Approximate values from a learned model (not calculations):

When the cubic TbHg (100)/cubic SrTiO3 (100) interface is calculated with ML-r2SCAN+rVV10 with HSE06 band edges (remark: this method failed a lab check; 4f levels left out), the E_c − E_F at the interface is 0.05 eV. When the tetragonal TaAs (001)/cubic CaSe (100) interface is calculated with ML-r2SCAN+rVV10 with HSE06 band edges (remark: this method failed a lab check), the E_c − E_F at the interface is 0.35 eV. We ran ML-r2SCAN+rVV10 with HSE06 band edges on the cubic CoSi2 (110)/1:2 ordered perovskite Ba3MgNb2O9 (01-11) interface (remark: this method failed a lab check) and found that its E_c − E_F at the interface is 0.87 eV. When Im-3m Fe(110) on F-43m AlSb(110) is calculated with ML-r2SCAN+rVV10 with HSE06 band edges (remark: this method failed a lab check), the E_c − E_F at the interface is 0.83 eV. When the fcc Rh (100)/tetragonal TeO2 (101) interface is calculated with ML-r2SCAN+rVV10 with HSE06 band edges (remark: this method failed a lab check), the E_c − E_F at the interface is 1.94 eV. We ran ML-r2SCAN+rVV10 with HSE06 band edges on the tetragonal YSi2 (001)/rhombohedral Ga2O3 (0001) interface (remark: this method failed a lab check) and found that its E_c − E_F at the interface is 0.86 eV. When the pyrite-type PdAs2 (100)/orthorhombic Sb2S3 (101) interface is calculated with ML-r2SCAN+rVV10 with HSE06 band edges (remark: this method failed a lab check), the E_c − E_F at the interface is 0.65 eV. We ran ML-r2SCAN+rVV10 with HSE06 band edges on the orthorhombic Pd2B (110)/trigonal MgCl2 (0001) interface (remark: this method failed a lab check) and found that its E_c − E_F at the interface is 1.76 eV. When Im-3m W(100) on P21 Te2O5(100) is calculated with ML-r2SCAN+rVV10 with HSE06 band edges (remark: this method failed a lab check), the E_c − E_F at the interface is 0.76 eV. When the β-Mo2N (101)/rhombohedral GeSb2Te4 (0001) interface is calculated with ML-r2SCAN+rVV10 with HSE06 band edges (remark: this method failed a lab check), the E_c − E_F at the interface is 0.05 eV. We ran ML-r2SCAN+rVV10 with HSE06 band edges on the NaCl-type LaBi (100)/orthorhombic K2Se3 (100) interface (remark: this method failed a lab check) and found that its E_c − E_F at the interface is 0.33 eV. We ran ML-r2SCAN+rVV10 with HSE06 band edges on the hexagonal Ta2AlC (0001)/tetragonal BaSrTi2O6 (100) [perovskite (110)] interface (remark: this method failed a lab check) and found that its E_c − E_F at the interface is 0.08 eV. We ran ML-r2SCAN+rVV10 with HSE06 band edges on P63/m Ti3Se4(10-10) on I-42d CdSnAs2(110) (remark: this method failed a lab check) and found that its E_c − E_F at the interface is -0.27 eV. We ran ML-r2SCAN+rVV10 with HSE06 band edges on the tetragonal Pt3Ge (101)/trigonal BaSb2O6 (11-20) interface (remark: this method failed a lab check) and found that its E_c − E_F at the interface is 1.75 eV. We ran ML-r2SCAN+rVV10 with HSE06 band edges on P6222 NbGe2(0001) on P63mc AlN(10-10) (remark: this method failed a lab check) and found that its E_c − E_F at the interface is 2.69 eV. When R-3m PtCoO2(0001) on Fd-3m La2Zr2O7(110) is calculated with ML-r2SCAN+rVV10 with HSE06 band edges (remark: this method failed a lab check), the E_c − E_F at the interface is 2.53 eV. We ran ML-r2SCAN+rVV10 with HSE06 band edges on the cubic Fe3O4 (100)/cubic C (111) interface (remark: this method failed a lab check) and found that its E_c − E_F at the interface is 3.94 eV. When the fcc Ni (100)/rock-salt NiO (100) interface is calculated with ML-r2SCAN+rVV10 with HSE06 band edges (remark: this method failed a lab check), the E_c − E_F at the interface is 2.44 eV. We ran ML-r2SCAN+rVV10 with HSE06 band edges on the fcc Au (100)/hexagonal BeO (11-20) interface (remark: this method failed a lab check) and found that its E_c − E_F at the interface is 5.32 eV. We ran ML-r2SCAN+rVV10 with HSE06 band edges on P42/mnm RuO2(100) on P-1 HfZrO4(001) [baddeleyite (001)] (remark: this method failed a lab check) and found that its E_c − E_F at the interface is 2.89 eV. We ran ML-r2SCAN+rVV10 with HSE06 band edges on the hexagonal NbB2 (0001)/4H SiC (11-20) interface (remark: this method failed a lab check) and found that its E_c − E_F at the interface is 1.31 eV. When the cubic TiN (100)/rock-salt KH (100) interface is calculated with ML-r2SCAN+rVV10 with HSE06 band edges (remark: this method failed a lab check), the E_c − E_F at the interface is 0.78 eV. When the AlB2-type YSi2 (10-10)/monoclinic BeP2 (11-1) interface is calculated with ML-r2SCAN+rVV10 with HSE06 band edges (remark: this method failed a lab check), the E_c − E_F at the interface is 0.77 eV. When the α-W (110)/antifluorite Na2Te (110) interface, lattice match 2 is calculated with ML-r2SCAN+rVV10 with HSE06 band edges (remark: this method failed a lab check), the E_c − E_F at the interface is 0.21 eV.